# Machine-learning estimates for materials that may not exist

Calculations on Ga2PtNb in P4/mmm with ML-r²SCAN yield an ε″ (interband, 1.5 eV) of 22.
With ML-r²SCAN, we obtain for Rh2VCd in P4/mmm an ε″ (interband, 5 eV) of 8.3.
With ML-r²SCAN, we obtain for Mg2Rh2La3 in C2/m a 550 nm reflectance of 51 %.
With ML-r²SCAN, we obtain for Ga6NbMg6PrO19 in P-1 an energy separation ΔE to the next valence band of 0.01 eV.
Calculations on Y8AsP3Te4 in R-3m with ML-r²SCAN yield an avg. Im ε_inter for λ from 800 to 2500 nm of 4.
Calculations on Ni3S2 (01-12) [R32] grown on Ag2O3 (110) [Fdd2] with ML-r2SCAN+rVV10 yield a shortest film–substrate distance of 1.7 Å.
With ML-r²SCAN, we obtain for LaCO3F in P-62m a magnitude of the hydrostatic piezoelectric coefficient dh of 0.0 pC/N.
With ML-r²SCAN, we obtain for CuAlNa2H6 in P-3m1 a hole mass parallel to the c-axis of 1.5 m_0.
With ML-r²SCAN, we obtain for Nb3V4Fe2 in P-1 a figure of merit ρ0λ of 17 ×10⁻¹⁶ Ω m².
With ML-r²SCAN, we obtain for CdLa2N in P63/mmc a DOS(EF) of 0.60 per eV per atom.
Calculations on a neutral vacancy on the hafnium sublattice (V_Hf) in LaCo2Hf in Pmma (Hf-rich growth conditions) with ML-r²SCAN yield a formation energy of the unrelaxed defect of 2.9 eV.
With ML-r2SCAN+U, we obtain for GeAs2O6 in P-31m a zero-point vibrational energy of 78 meV atom⁻¹.
Calculations on RhAgSe2 in R-3m with ML-r²SCAN yield an effective mass of conduction electrons within the a–b plane of 0.26 m_0.
With ML-r²SCAN, we obtain for Ba12Ga5H12Pt6 in C2/m a spectral width of the hyperbolic regime of 0.01 eV.
With ML-r2SCAN+U, we obtain for MnRuO4 in P21/c (at 300 K) a CV of 3.0 MJ/(m³ K).
With ML-r²SCAN, we obtain for Zn6Au4Ac in P-6m2 an elastic constant C44 of 23 GPa.